Surrogate-model predictions for known or invented materials (not first-principles results)

ML-r2SCAN+rVV10 run on Sr6SeS2N2 (space group R-3c, #167) finished: mean electron effective mass = 0.4 electron masses
ML-r2SCAN+rVV10 with HSE06 band edges run on I41md NbP(101) on P-4m2 Ga2AsP(100) [zincblende (110)] (remark: this method failed a lab check) finished: electron barrier = 1.0 eV
ML-r2SCAN+U run on AgMgAlF6 (space group P-31c, #163) finished: predicted band gap = 3.6 eV
ML-r2SCAN with hybrid band edges run on amorphous Hf0.6Sc0.4O1.8 on GaN (remark: a learned potential made the glass; this method failed a lab check) finished: electron barrier = 1.8 eV
ML-r2SCAN meta-GGA run on FeSn (space group P6/mmm, #191), iron–tin anti-site defect pair, charge: 0 finished: energy to exchange two nearby atoms = 2.6 eV
ML-r2SCAN+U run on La13Ti10OsO42 (space group R3, #146) finished: mean electron effective mass = 9 electron masses
ML-r2SCAN meta-GGA run on AsAg3S3 (space group R-3, #148) finished: predicted band gap = 1.6 eV
ML-r2SCAN, from the Fermi surface run on KW6O17 (space group P-3m1) finished: mean plasma frequency = 2.9 eV
ML-r2SCAN+U run on In3Co10CO21 (space group C2/m) (remark: without LO-TO splitting) finished: highest zone-center phonon frequency = 974 cm⁻¹
ML-r2SCAN+rVV10 run on Na2SnSiS4 (space group Pmn2_1, #31), (110) facet finished: surface energy = 0.3 J/m²
ML-r2SCAN meta-GGA run on Rh2AgSn2 (space group P4/mbm, #127), (001) facet finished: adsorption energy of H by r2SCAN = -0.3 eV
ML-r2SCAN meta-GGA run on LaNi2In2 (space group C2/m, #12), neutral V(Ni), Ni-rich finished: formation energy = 0.6 eV
ML-r2SCAN meta-GGA run on glassy (Ta2O5)0.344(Al2O3)0.256(MgO)0.4 (remark: a learned potential made the glass) finished: formation energy = -3.0 eV/atom
ML-r2SCAN with HSE06 band edges run on chalcopyrite-type CuPN2, Mn(Cu) (remark: further charges may be stable) finished: transition level above valence band (+1/0) = 3.2 eV
ML-r2SCAN+rVV10 run on Co2FeAl(111) (Fm-3m)/YF3(101) (Pnma) interface (remark: this method failed a lab check) finished: work of separation = 0.9 J/m²
ML-r2SCAN meta-GGA run on La3TaGaI3O19 (space group Cmmm, #65), (010) facet finished: ionization potential = 7.3 eV
ML-r2SCAN+rVV10 run on Li2BaTe2 (space group I4/mmm, #139) finished: predicted band gap = 1.7 eV
ML-r2SCAN meta-GGA run on TaFeSn2Pd2 (space group I4/mmm, #139) finished: plasma frequency = 3.1 eV
ML-HSE06 hybrid DFT run on C4H14HfN8O6 (space group P-1, #2), (121) facet, from the bulk band edges finished: ionization potential = 7.4 eV
ML-HSE06 hybrid DFT run on MoN2 (space group P6_3/mmc, #194) finished: predicted band gap = 1.4 eV
ML-HSE06 with spin–orbit coupling run on interface of In0.625Ga0.375As with Zn0.25Cd0.3125Mg0.4375Se, (001) orientation, at the in-plane lattice constant of GaSb (remark: this method failed a lab check) finished: hole barrier from the first layer into the second = 1.2 eV
ML-r2SCAN+rVV10 run on Sb(0001)/1L-Bi2Te3 contact finished: unrelaxed work of separation = 0.3 J/m²
ML-r2SCAN meta-GGA run on Ag3PS4 (space group I-42m, #121) finished: static dielectric constant = 10
ML-r2SCAN meta-GGA run on Sc2Ir5Sb (space group Pbam, #55) finished: plasma frequency = 2.5 eV
ML-r2SCANh run on ZnGe(BO3)2 (space group R-3) (remark: without LO-TO splitting) finished: highest zone-center phonon frequency = 1254 cm⁻¹
ML-r2SCAN+rVV10 run on amorphous Ti66Bi17Si11Nb6 oxide (remark: a learned potential made the glass) finished: density = 4.8 g/cm³
ML-r2SCAN+U run on SrCo4O8 (space group C2/m, #12) finished: hole mass = 2.8 m_e
ML-r2SCAN with HSE06 band edges run on La2O2Te (space group I4/mmm, #139), Ta(La) (remark: further charges may be stable) finished: transition level above valence band (0/-1) = 2.4 eV
ML-r2SCAN meta-GGA run on NiPdAu3 (space group Cm, #8) finished: bulk modulus = 164 GPa
ML-r2SCAN meta-GGA run on K6BeZn2S6 (space group P2/c, #13) finished: hole mass = 4 m_e
ML-r2SCAN+rVV10 with HSE06 band edges run on film of Cu(001) on La2O3(0001) (A-type sesquioxide type) finished: electron barrier = 2.0 eV
ML-r2SCAN+rVV10 with HSE06 band edges run on AgMg(110) on SrO(001) (rock salt structure) finished: electron barrier = 1.9 eV